Machine-learning estimates, not calculations

wurtzite GaN, Mn_Ga-Si_N complex | ML-estimated HSE06 | binding energy (positive if they attract) (Mn_Ga(0) + Si_N(0) → Mn_Ga–Si_N(0)): 1.42 eV